Estimates, from a fitted model

# ML-estimated static dielectric constant; ML-estimated formation enthalpy [eV/atom]; ML-estimated room-temperature thermal conductivity [W m⁻¹ K⁻¹]; ML-estimated bulk modulus [GPa]
TmCoSe2, 17.5 -1.30 1.9 61
Sr2MgSi2S7, 9.0 -1.60 1.2 47
SrAl2Si2H4O10, 7.7 -2.66 2.6 100
Sr2CdGe2O7, 9.6 -2.42 2.1 90
NaAgCrO4, 8.4 -1.52 1.2 45
GaN2O13F11, 3.88 -0.77 1.2 12
Ca4YB3Te10, 12.7 -0.92 0.8 29
RbHf3I13, 8.0 -1.12 0.53 11